# A fitted model's guesses for real and hypothetical materials

When NaScO₂ (101̄4) [R3̄m] grown on LaAlO₃ (011̄2) [R3̄c], coincidence cell 3 is calculated with ML-r2SCAN+rVV10 with HSE06 band edges, the hole barrier from NaScO₂ into LaAlO₃ is -0.56 eV.